Machine-learning estimates, not calculations

1. R-3 CaPtF6 (01-12) on R-3 MnTiO3 (01-12): ML-estimated r2SCAN+rVV10 work of separation (WoS) 1.18 J/m²
2. I4_1/amd Sn (110) on C2/m Ni3Sn4 (100): ML-estimated r2SCAN+rVV10 work of separation (WoS) 2.45 J/m²
3. R-3m Pt2Te3 (0001) on F-43m BAs (111)A: ML-estimated r2SCAN+rVV10 (remark: this method failed a lab check: work of separation) work of separation (WoS) 0.4 J/m²
4. Pnma GaO2H (100) on I4_1/a BaMoO4 (112): ML-estimated r2SCAN+rVV10 work of separation (WoS) 0.69 J/m²
5. P42/mnm MoO2(001) on I4/mcm Ni2B(110): ML-estimated r2SCAN+rVV10 work of separation (WoS) 2.44 J/m²
6. Pm-3m NdHg (100) on P4/nmm NaMgAs (101): ML-estimated r2SCAN+rVV10 (remark: this method failed a lab check: work of separation) work of separation (WoS) 1.2 J/m²
7. Hf(0001) on PdSi(011) (MnP structure): ML-estimated r2SCAN+rVV10 (remark: this method has passed no lab check, and failed one on pairs that react) interfacial cleavage energy 3.72 J/m²
8. P6422 TaSi2(0001) on P63/mmc Co(10-11): ML-estimated r2SCAN+rVV10 work of separation (WoS) 4.81 J/m²